* triclinic InCo4 (space group P-1), (001) surface: ML-DFT (r2SCAN) E_ads of CO (r2SCAN) -0.9 eV
* tetragonal AlNi9NbTi (space group P4mm), neutral Al monovacancy, Al-rich chemical potentials: ML-DFT (r2SCAN) formation enthalpy 3.4 eV
* trigonal Cu2BaGeSe4 (space group P3121), K atom occupying a Ba lattice site: ML-r²SCAN+rVV10 with HSE06 band edges (remark: further charges may be stable) E(0/1−) - E_VBM 0.1 eV
* Sr2Ge2As16O45 (space group Pnma), (100) surface, from the bulk band edges: ML-DFT (r2SCAN) VBM depth below vacuum 8.1 eV
* cubic Al2RhRu (space group Fm-3m): ML-DFT (r2SCAN) predicted energy band gap 0.0 eV
* cubic BiRbS3 (space group Pn-3): ML-DFT (r2SCAN) modulus of elasticity in shear 10 GPa
* V3Rh deposited on Si(111), with Sb segregation: ML-r²SCAN with HSE06 band edges (remark: this method failed a lab check) n-type Schottky barrier 0.4 eV
* Pt2Ge on InAlP2(110): ML-DFT (r2SCAN) specific interfacial energy 0.2 J m⁻²
* amorphous Ge20Li63Se17: ML-DFT (r2SCAN) (remark: a learned potential made the glass) ε(0) 13
* monoclinic Al2Ag2SSe3 (space group C2): ML-hybrid DFT (HSE06) electronic part of the relative permittivity (εel) 5.6
* orthorhombic Mg5Pd3 (space group Cmmm): ML-DFT (r2SCAN) B0 83 GPa
* cubic W (space group Im-3m), dilute-limit Cu incorporation: ML-DFT (r2SCAN) heat of solution with respect to the pure elemental solute 1.6 eV